Calculated results with some random noise added

We ran approximate HSE06 on hafnium incorporated on the yttrium sublattice paired with nitrogen incorporated on the oxygen sublattice in cubic yttrium oxide (remark: Hf_Y–N_O(+5) may not be converged) and found that its binding energy (positive if they attract) (Fermi level at the host's own trapped hole's level) is -1.25 eV.
We ran approximate HSE06 on aluminum incorporated on the hafnium sublattice paired with carbon incorporated on the oxygen sublattice in ordered Hf0.5Zr0.5O2 (space group Pc) (ordered alloy) (remark: the host may rearrange around Al_Hf–C_O(+5); Al_Hf–C_O(+5) may not be converged; the host may rearrange around C_O(+6); C_O(+6) may not be converged) and found that its binding energy (positive if they attract) (Al_Hf(-1) + C_O(+6) → Al_Hf–C_O(+5)) is 2.79 eV.
When fluorine incorporated on the oxygen sublattice paired with a missing silicon atom in disilicon dinitride oxide (space group Cmc2_1) is calculated with approximate HSE06 (remark: the host may rearrange around F_O–v_Si(0); the host may rearrange around F_O(0); v_Si can rearrange into a lower defect), the binding energy (positive if they attract) (between neutral defects) is 5.54 eV.
We ran approximate HSE06 on carbon incorporated on the gallium sublattice paired with carbon incorporated on the gallium sublattice in wurtzite gallium nitride and found that its binding energy (positive if they attract) (between neutral defects) is 1.97 eV.
We ran approximate HSE06 on Al on Si's site next to interstitial Cr in diamond cubic Si (space group Fd-3m) and found that its binding energy (positive if they attract) (Fermi level at the conduction band's bottom) is 0.81 eV.
When C on O's site next to Sr on Hf's site in monoclinic HfO2 (space group P21/c) is calculated with approximate HSE06, the binding energy (positive if they attract) (C_O(-2) + Sr_Hf(-2) → C_O–Sr_Hf(-4)) is -1.55 eV.
We ran approximate HSE06 on a substitutional sulfur dopant paired with a carbon interstitial in carbon (space group Fd-3m) and found that its binding energy (positive if they attract) (S_C(+2) + C_i(0) → S_C–C_i(+2)) is 1.1 eV.
When aluminum incorporated on the silicon sublattice paired with a silicon antisite on the carbon site in 4H-silicon carbide (space group P6_3mc) is calculated with approximate HSE06, the binding energy (positive if they attract) (Al_Si(0) + Si_C(+1) → Al_Si–Si_C(+1)) is 1.42 eV.
We ran approximate HSE06 on hafnium incorporated on the aluminum sublattice paired with yttrium incorporated on the aluminum sublattice in wurtzite aluminum nitride and found that its binding energy (positive if they attract) (Fermi level at mid-gap) is -0.01 eV.
We ran approximate HSE06 on magnesium incorporated on the zirconium sublattice paired with strontium incorporated on the zirconium sublattice in monoclinic zirconia (space group P2_1/c) (remark: the host may rearrange around Mg_Zr–Sr_Zr(0); the host may rearrange around Sr_Zr(0)) and found that its binding energy (positive if they attract) (between neutral defects) is 1.7 eV.
When tin incorporated on the indium sublattice paired with a missing indium atom in IGZO (space group P2/m) (ordered alloy) is calculated with approximate HSE06 (remark: Sn_In–v_In(+2) can rearrange into a lower defect; the host may rearrange around Sn_In–v_In(+2); a lower state of Sn_In–v_In(+2) may be missing; the host may rearrange around v_In(0)), the binding energy (positive if they attract) (Sn_In(+1) + v_In(0) + h⁺ → Sn_In–v_In(+2)) is 1.39 eV.
When C on O's site next to Ti on Al's site in alpha-Al2O3 (space group R-3c) is calculated with approximate HSE06 (remark: C_O–Ti_Al(+5) may not be converged; C_O(+4) may not be converged), the binding energy (positive if they attract) (C_O(+4) + Ti_Al(+1) → C_O–Ti_Al(+5)) is -1.57 eV.
We ran approximate HSE06 on beryllium incorporated on the gallium sublattice paired with a missing gallium atom in monoclinic gallium oxide (remark: Be_Ga–v_Ga can rearrange into a lower defect; the host may rearrange around v_Ga(-2); v_Ga can rearrange into a lower defect) and found that its binding energy (positive if they attract) (Be_Ga(-1) + v_Ga(-2) → Be_Ga–v_Ga(-3)) is -0.6 eV.